Estimates from a network trained on simulations for possibly hypothetical materials.

When the point defect H_i in orthorhombic Mg2AsN3 [Cmc21] is calculated with an ML model of the study of a defect (r2SCAN, against HSE06's band edges, with one trapped carrier's self-interaction removed) (remark: further charges may be stable), the mid-gap defect formation energy in the most favourable chemical-potential limit is 1.2 eV.
When Mg on Be's site in BeAl2Ta2O9 [Cc] (in the growth that favours it most) is calculated with ML-r2SCAN with HSE06 band edges (remark: further charges may be stable), the formation energy (E_F = E_g/2) is 0.5 eV.